Formula; Symmetry; Functional; Result
MgLa₂N₂; #139; ML-DFT-r2SCAN; longitudinal sound speed 5.36 km/s
C₁₆H₁₂N₂NiO₈S₄; #2; ML-r²SCAN+rVV10 shifted to the HSE06 gap; onset of direct absorption at 1 per μm 2.27 eV